Surrogate-model predictions for possibly hypothetical materials.

Ba4Cu2O7 [P2_1/c, #14] was studied in ML-r2SCAN, where its maximum polar-mode LO frequency ω_LO equals 610 cm^-1. Sr4GaNbO8 [P21/c] was studied in ML-r2SCAN, where its maximum polar-mode LO frequency ω_LO equals 784 cm^-1. MnIn4Co3F24 [C2/m] was studied in ML-r2SCAN+U and HSE06, where its maximum polar-mode LO frequency ω_LO equals 699 cm^-1. InS2 [Pa-3] was studied in ML-r2SCAN, where its maximum polar-mode LO frequency ω_LO equals 374 cm^-1. Rb2Pb(OH)6 [R-3, #148] was studied in ML-r2SCAN, where its maximum polar-mode LO frequency ω_LO equals 3630 cm^-1. MgY2SnO6 [Amm2] was studied in ML-r2SCAN, where its maximum polar-mode LO frequency ω_LO equals 721 cm^-1. Sr3GaFeO6 [R-3c, #167] was studied in ML-r2SCAN, where its maximum polar-mode LO frequency ω_LO equals 610 cm^-1. BiTeI [Pnma, #62] was studied in ML-r2SCAN and r2SCAN+rVV10, where its maximum polar-mode LO frequency ω_LO equals 153 cm^-1.